1. ThPdIn in P-62m, In and Pd on each other's sites, charge: 0: ML-DFT (r2SCAN) energy required to interchange two atoms on nearby lattice sites 1.15 eV